Surrogate-model predictions for known or invented materials.

formula & symmetry & method & estimated absorption edge offset above Eg [eV] \\
\hline
Mn2RhV3(PO4)6 & P1 & ML-r²SCAN+U shifted to the HSE06 gap & 0.009 \\